Surrogate-model predictions for possibly hypothetical materials (not simulated directly):

ML-r²SCAN with HSE06 band edges run on InAlP2(001) covered by YC2 (remark: this method failed a lab check) finished: Schottky barrier Φn = 0.90 eV